lanthanum gallium garnet (#230)
functional: ML-DFT-r2SCAN
average lattice thermal conductivity κL at 300 K without isotope scattering (Boltzmann transport equation, r2SCAN): 7.0 W/(m K)

Al3InWO9 (#136), at a temperature of 300 K
functional: ML-DFT-r2SCAN
lattice thermal conductivity without isotope scattering: 11.0 W/(m K)

amorphous SiO2/HfO2 with an oxide layer of 50% Li and 50% Mg
functional: ML-DFT-r2SCAN
remark: a learned potential made the glass; this method failed a lab check; the HfO2 is largely crystalline
threshold voltage shift: -0.658 V

I41/amd Sn(110) on I4/mmm Bi2O2Se(101), fit 3
functional: ML-r2SCAN+rVV10
remark: this method failed a lab check
W_sep: 0.64 J/m^2

MgHg2CdSe4 (#42), V(Mg) center
functional: ML-r2SCAN with HSE06 band edges
remark: further charges may be stable
(-/0) acceptor level above the valence band: 0.55 eV

junction between Ga0.6875In0.3125Sb and In0.25Al0.75As0.5Sb0.5 grown on InP(001)
functional: ML-HSE06 + SOC
remark: this method failed a lab check
band offset CBM(In0.25Al0.75As0.5Sb0.5) − CBM(In0.3125Ga0.6875Sb): 0.27 eV

MgZnSe2 (#33), (320) facet, from the bulk band edges
functional: ML-DFT-HSE06
VBM depth below vacuum: 6.62 eV

Fe3Ni5Ru4Rh10 (I4/mmm)
functional: ML-DFT-r2SCAN
shear elastic modulus: 125 GPa

Cs2ZnSiO4 (Pc), interstitial Cu
functional: an ML model of the study of a defect (r2SCAN, against HSE06's band edges)
remark: further charges may be stable
energy of formation of the defect with the Fermi energy at the gap centre, in the growth limit that favours it: 1.99 eV

SrCa3Cu4 (#156)
functional: ML-PBEsol + SOC
intrinsic resistivity at 300 K: 13.3 uOhm cm

Ta2MoC3 (#139), (114) facet
functional: ML-RPBE
DFT (RPBE) adsorption energy for C*: 2.74 eV

InAlAs2–amorphous Nd0.7Hf0.3O1.65 interface
functional: ML-r2SCAN with hybrid band edges
remark: a learned potential made the glass; this method failed a lab check; 4f levels left out
conduction band discontinuity (barrier for electrons): 1.80 eV